Q: What does ML-DFT-r2SCAN give for a-Si$_{0.84}$Mg$_{0.16}$O$_{1.079}$N$_{0.508}$ (remark: a learned potential made the glass)?
A: The estimated gap with tail states is 3.59 eV.

Q: What does ML-r2SCAN+D3 give for amorphous As26Ge29Se35Te10 (remark: a learned potential made the glass)?
A: The estimated gap without tail states is 1.32 eV.

Task: estimate the ML-DFT-HSE06 result for amorphous Si72Al20Y8 oxynitride with 5% N (remark: a learned potential made the glass).
Answer: estimated gap with tail states 5.32 eV

Q: What does ML-DFT-r2SCAN give for amorphous Y55Si45 oxynitride with 40% N (remark: a learned potential made the glass)?
A: The estimated gap with tail states is 3.29 eV.